A fitted model's guesses for materials that may not exist (not simulated directly)

ML-r2SCAN meta-GGA predicts that Ag4Mo2O9 in P-1 has an elastic stiffness constant C66 of 16.6 GPa.
ML-r²SCAN+rVV10 and r²SCAN predicts that Y2SnSe4 in Fmm2 has a total integrated IR intensity of 2940 km/mol.
ML-r2SCAN meta-GGA gives Ba3Au4Ge2 in Amm2 an elastic stiffness constant C13 of 36 GPa.
ML-r2SCAN meta-GGA predicts that Sr2PtPd3Bi4 in P-4m2 has an interband part of Im ε(ω) at a photon energy of 2 eV of 8.4.
ML-r²SCAN+U gives CdIn2SiO6 in P-1 an elastic stiffness constant C13 of 92 GPa.
ML-r2SCAN meta-GGA predicts that Ca4Y8Bi3Sb3C6 in P-6m2 has a universal elastic anisotropy index of 0.44.
ML-r²SCAN+rVV10 gives ScBiS3 in P21/m a vibrational Helmholtz free energy at 200 K of 12.4 meV atom⁻¹.
ML-r2SCAN meta-GGA gives Co3SiAl in Pm-3m a vibrational Helmholtz free energy at 1000 K of -261 meV atom⁻¹.
ML-r²SCAN+rVV10 gives C6H5N2RbO6 in C2 a mh* along c of 4.6 m_0.
ML-r2SCAN meta-GGA predicts that Pa6Ta2NbO21F3 in P2/m has a ν of 0.315.
ML-r2SCAN meta-GGA predicts that Sn3P4 in P-43m has a largest thickness-shear coupling k² of 0.6 %.
ML-r2SCAN meta-GGA predicts that PrSn2 in Fd-3m has a root-mean-square Fermi velocity of 6.61 ×10⁵ m/s.